Estimated by a model fitted to DFT

[ML-estimated HSE06] rhombohedral LaAlO3 (R-3c), gallium–magnesium complex (Ga_La–Mg_La): E_bind (positive means attraction) for E_F = E_v + E_g/2 = 0.25 eV
[ML-estimated HSE06] wurtzite BeO (P63mc), Si on Be's site next to W on Be's site (remark: shallow levels aren't counted): charge-state transition level (2-/1-) under the CBM = 1.53 eV
[ML-estimated HSE06] wurtzite ZnO (P63mc), Cu on Zn's site next to Nb on Zn's site: E_bind (positive means attraction) for neutral pair from neutral constituents = 0.6 eV
[ML-predicted HSE06] zinc blende BN, phosphorus–nickel complex (P_N–Ni_i): E_bind (positive means attraction) for neutral pair from neutral constituents = 0.55 eV
[ML-predicted HSE06] β-Si3N4, zinc–hydrogen complex (Zn_Si–H_i) (remark: shallow levels aren't counted): charge-state transition level (3-/1-) referenced to the VBM = 4.8 eV
[estimated HSE06] baddeleyite-type HfO2, iodine–scandium complex (I_O–Sc_Hf): E_bind (positive means attraction) for neutral pair from neutral constituents = 5.47 eV
[estimated HSE06] SnO2 (P42/mnm), Fe migration by the interstitial mechanism, rutile, charge +3: migration barrier = 0.52 eV
[ML-estimated HSE06] 4H-SiC, nitrogen–tellurium complex (N_C–Te_C): E_bind (positive means attraction) for neutral pair from neutral constituents = 0.52 eV
[surrogate HSE06] monoclinic ZrO2, aluminum–copper complex (Al_Zr–Cu_Zr) (remark: shallow levels aren't counted): acceptor ionization energy (1-/0) = 1.16 eV
[ML-predicted HSE06] cuprite Cu2O, vacancy–fluorine complex (V_Cu–F_i): E_bind (positive means attraction) for (V_Cu-F_i)× formed from V_Cu× + F_i× = 1.94 eV
[ML-estimated HSE06] cubic Y2O3 (Ia-3), S on O's site next to Si on Y's site: E_bind (positive means attraction) for (S_O-Si_Y)′′ formed from S_O× + Si_Y′′ = 1.29 eV
[ML-estimated HSE06] diamond cubic Si (Fd-3m), iron–phosphorus complex (Fe_Si–P_Si): E_bind (positive means attraction) for E_F = E_v + E_g/2 = 0.36 eV
[estimated HSE06] diamond-cubic Ge (Fd-3m), nitrogen–nickel complex (N_Ge–Ni_i): E_bind (positive means attraction) for (N_Ge-Ni_i)′ formed from N_Ge′ + Ni_i× = 0.79 eV
[ML-HSE06] ordered Hf0.5Zr0.5O2 (Pc), gallium–scandium complex (Ga_Hf–Sc_Zr), an ordered alloy: E_bind (positive means attraction) for (Ga_Hf-Sc_Zr)• formed from Ga_Hf• + Sc_Zr× = 0.84 eV
[ML-estimated HSE06] ceria (CeO2), gallium–phosphorus complex (Ga_Ce–P_Ce): E_bind (positive means attraction) for neutral pair from neutral constituents = 3.11 eV
[ML-predicted HSE06] C (Fd-3m), oxygen–manganese complex (O_C–Mn_i) (remark: shallow levels aren't counted): charge-state transition level (1+/2+) under the CBM = 5.15 eV
[ML-estimated HSE06] zinc blende GaP (F-43m), magnesium–vacancy complex (Mg_Ga–V_Ga) (remark: shallow levels aren't counted): charge-state transition level (2-/1-) referenced to the VBM = 0.82 eV
[ML-estimated HSE06] alpha-quartz SiO2 (P3221), N on O's site next to interstitial Cu: E_bind (positive means attraction) for neutral pair from neutral constituents = 4.74 eV
[surrogate r2SCAN] rock salt TiC, vacancy-assisted diffusion of substitutional barium on titanium sites: migration barrier = 4.2 eV
[ML-estimated HSE06] MgO (Fm-3m), Al on Mg's site next to Te on O's site: E_bind (positive means attraction) for E_F = E_v + E_g/2 = 0.44 eV
[surrogate r2SCAN] garnet Y3Al5O12, tungsten interstitial migration, net charge +6: migration barrier = 2 eV
[estimated HSE06] hexagonal GaN, chlorine–nitrogen complex (Cl_i–N_i): E_bind (positive means attraction) for (Cl_i-N_i)•• formed from Cl_i• + N_i• = 0.37 eV
[surrogate HSE06] wurtzite AlN (P63mc), beryllium–lithium complex (Be_i–Li_i) (remark: shallow levels aren't counted): charge-state transition level (1-/1+) referenced to the VBM = 5.36 eV
[ML-estimated HSE06] rutile TiO2 (P42/mnm), C on O's site next to Mg on Ti's site: E_bind (positive means attraction) for (C_O-Mg_Ti)•• formed from C_O•••• + Mg_Ti′′ = 0.76 eV
[ML-predicted HSE06] c-In2O3, carbon–niobium complex (C_O–Nb_In): E_bind (positive means attraction) for (C_O-Nb_In)× formed from C_O•• + Nb_In•• + 4 e⁻ = 0.96 eV
[estimated HSE06] monoclinic Ga2O3, beryllium–phosphorus complex (Be_Ga–P_O): E_bind (positive means attraction) for E_F = E_v + E_g/2 = 1.59 eV
[ML-HSE06] zinc-blende GaAs (F-43m), Mo on Ga's site next to Mo on Ga's site (remark: shallow levels aren't counted): charge-state transition level (1+/2+) referenced to the VBM = 0.4 eV
[ML-HSE06] InGaZnO4 (P2/m), fluorine–manganese complex (F_O–Mn_In), an ordered alloy: E_bind (positive means attraction) for (F_O-Mn_In)• formed from F_O• + Mn_In× = 0.14 eV
[estimated r2SCAN] θ-Al2O3, tantalum interstitial migration, net charge +4: migration barrier = 1.95 eV
[ML-predicted HSE06] 2H-WSe2 (P63/mmc), Sn on W's site next to a vacancy of W: E_bind (positive means attraction) for (Sn_W-V_W)′ formed from Sn_W′ + V_W× = 0.94 eV
[estimated HSE06] 2H-WS2 (P63/mmc), Nb on W's site next to Te on S's site: E_bind (positive means attraction) for (Nb_W-Te_S)′ formed from Nb_W′ + Te_S× = -0.03 eV
[ML-predicted r2SCAN] zinc blende InP, ruthenium interstitial migration, singly positive: migration barrier = 0.87 eV